Within ML-r2SCAN and HSE06, BaGd2O4 [No. 227] is found to have an electronic permittivity of 3.59. Cu4Hf3S8 [No. 212] was studied in ML-r2SCAN+rVV10, where its formation energy equals -1.19 eV per atom. Within ML-HSE06 + SOC, GaSb/In0.6875Al0.3125As0.75Sb0.25, strained to In0.5Al0.5As (001) (remark: this method failed a lab check) is found to have a hole barrier from the first layer into the second of 0.61 eV. Sr3Ti4Pt3N3O [No. 221] was studied in ML-GGA-PBEsol, where its shear modulus equals 76 GPa. Ge on Ti's site in BeTiGeO5 [Pnma] was studied in ML-DD-RSH-CAM (remark: further charges may be stable), where its transition level above valence band (0/-1) equals 5.62 eV. Within ML-r²SCAN, Sc4Zr2Si6O19N2 [No. 1] is found to have a formation energy of -3.19 eV per atom. In0.0625Al0.1875Ga0.75N/GaN, strained to GaN (0001) was studied in ML-HSE06 + SOC (remark: this method failed a lab check), where its hole barrier from the first layer into the second equals -0.05 eV. The (010) surface of Ba2MgTcO6 [C2/m] was studied in ML-r²SCAN, where its surface energy equals 0.97 J/m². Phosphorus diffusion via vacancies in Hf2P [No. 194] (path: the easiest) was studied in ML-r2SCAN on a learned potential's paths, where its migration barrier equals 2.44 eV. Cu3Pd2 [P-62c] was studied in ML-r²SCAN, where its bulk modulus equals 170 GPa. Within ML-r2SCAN+rVV10, Cs2TlBiS3 [No. 2] is found to have a predicted band gap of 2.09 eV. Within ML-r2SCAN+rVV10, a Dy2O3(110) (Ia-3)/Hf5Al3N(10-10) (P63/mcm) junction (remark: this method failed a lab check) is found to have a work of separation of 1.94 J/m². Within ML-r2SCAN+rVV10, La3NiAg15GeS13 [I41md] is found to have a predicted band gap of 0.38 eV. amorphous silicon phosphorus oxynitride (Si0.84P0.16O1.618N0.308) was studied in ML-r²SCAN (remark: a learned potential made the glass), where its static dielectric constant equals 4.46. Within ML-GGA-PBEsol, the Cs4TlF5 (001) surface [No. 79] is found to have an ionization energy of 4.90 eV. Within an ML model of a dielectric-dependent hybrid + SOC, β-Al1.5In0.25Ga0.25O3/β-AlIn0.25Ga0.75O3, strained to β-Al0.25Ga1.75O3 (−201) (remark: this method failed a lab check) is found to have an electron barrier from the first layer into the second of -0.38 eV. Within ML-r²SCAN, Ho6Ni6N17 [No. 217] (remark: without LO-TO splitting) is found to have a highest zone-center phonon of 1529 cm⁻¹. Within ML-r²SCAN, the La3In/H-terminated diamond(001) interface is found to have an interface energy of 0.93 J/m². Within ML-r²SCAN, Sc3Rh2(CN)2N [No. 139] is found to have a formation energy of -1.12 eV per atom. Bi(0001) on a quartz-type SiO2(0001) substrate was studied in ML-r2SCAN+rVV10 with HSE06 band edges, where its electron barrier equals 2.09 eV. Within ML-HSE, ordered IrHg0.5Mg0.5In2 [No. 84] is found to have a formation energy of -0.25 eV per atom. Within ML-r²SCAN, an isolated Hf solute atom in Ru (elemental ruthenium) [No. 194] is found to have a heat of solution from its element of -0.52 eV. Within ML-r²SCAN, an amorphous SiO2–HfO2 dielectric stack incorporating a layer of Lu–C–O with cation fractions of 75% Lu and 25% C (remark: a learned potential made the glass; this method failed a lab check; the HfO2 is largely crystalline) is found to have a threshold shift of -0.279 V. Within ML-r²SCAN, amorphous Al56Hf34Ni10 oxide (remark: a learned potential made the glass) is found to have a static dielectric constant of 12.8. Within ML-r2SCAN, quasi-harmonic to first order, MoMg5 [No. 119] is found to have a mean linear thermal expansion at 300 K by r2SCAN of 16.6 10⁻⁶/K. C11H8BrN3O [No. 2] was studied in ML-r²SCAN, where its mean lattice thermal conductivity with one isotope of each element at 300 K by the Boltzmann equation in r2SCAN equals 1.55 W/(m K). SnSe(010) (Cmcm) with a TiAl3(112) (I4/mmm) overlayer was studied in ML-r2SCAN+rVV10 with HSE06 band edges (remark: this method failed a lab check), where its electron barrier equals 0.04 eV. Within ML-r2SCAN+U, YFe2PdF12 [P21] is found to have a shear modulus of 25.5 GPa. amorphous aluminum hafnium silicon oxynitride (Al0.51Hf0.27Si0.22O1.291N0.303) was studied in ML-r2SCAN+rVV10 (remark: a learned potential made the glass), where its Young's modulus equals 148 GPa. Within ML-r²SCAN, CsIrF5 [C2/c] is found to have a hole mass of 9.0 m_e. a RuSc/a-SiO2 stack was studied in ML-r²SCAN (remark: a learned potential made the glass; this method failed a lab check), where its effective work function equals 3.46 eV. Fd-3m MgAl2O4(100) on Fm-3m SrF2(111) was studied in ML-r2SCAN+rVV10 with HSE06 band edges, where its valence offset (film less substrate) equals 1.93 eV.